Predictions of a model fitted to DFT for real and hypothetical materials:

With ML-r2SCAN+U, we obtain for the (0001) surface of La7Mo6O30Sc (space group R-3) a tensile surface stress averaged over directions of 0.57 N/m.
With ML-r2SCAN+rVV10, we obtain for the (110) surface of ordered In0.25Al0.75Sb (space group P-43m) a tensile surface stress averaged over directions of 0.62 N/m.